Crystal & Symmetry & Case & Method & Remark & Result \\
\hline
Mg5In12Ga17Pd6 & R-3m & - & ML-r2SCAN & - & energy of the lowest plasmon mode 13 eV \\
ZnS0.5Te0.5/Al0.375Ga0.625As on GaAs(110) & - & - & ML-HSE06 + SOC & - & estimated energy gap of Al$_{0.375}$Ga$_{0.625}$As 1.8 eV \\
dysprosium vanadium oxide Dy$_{2}$VO$_{5}$ & Pnma & 300 K & ML-r2SCAN & - & mode-heat-capacity-weighted average anharmonic linewidth as a percentage of frequency 1.9 \\
CaCu2AgAl2 & Cmmm & - & ML-r2SCAN & - & absorption cross section per particle volume (C$_{abs}$/V) for a small sphere immersed in water, 400 to 700 nm 22 μm²/μm³ \\
CsH$_{2}$Br$_{3}$ & C2/c & - & ML-r²SCAN+rVV10 & - & hole density-of-states effective mass 5 m_0 \\
lithium strontium nitride LiSrN & Pnma & - & ML-r2SCAN & - & universal anisotropy index (5G_V/G$_{R}$ + K$_{V}$/K$_{R}$ − 6) 1.1 \\
P63/mmc Ta2AlC(0001) on R-3m NiBr2(0001), fit 2 & - & - & ML-r²SCAN+rVV10 & - & minimum interfacial distance 2.7 angstrom \\
RbNdMnS3 & Cmcm & - & ML-r²SCAN+rVV10 & 4f moments left out & FM stabilisation energy against the most favourable competing order -72 meV per magnetic atom \\
iron platinum arsenide Fe$_{2}$Pt$_{8}$As & C2/m & - & ML-r2SCAN & - & atomisation energy per atom 5.4 eV/atom \\
Ga2BiTe & P-3m1 & - & ML-r²SCAN+rVV10 & - & absorption cross section per particle volume (C$_{abs}$/V) for a small sphere immersed in water, 700 to 1350 nm 1.9 μm²/μm³ \\
ZrTi2C & P-3m1 & - & ML-r2SCAN & - & imaginary dielectric function ε$_{2}$ (interband only) at 1.5 eV 20 \\
Sr$_{2}$P$_{6}$O$_{17}$ & P2$_{1}$ & H interstitial defect, in the growth limit that most favours this defect & ML-r²SCAN with HSE06 band edges & further charges may be stable & formation energy at the VBM for charge state +1 -2.4 eV \\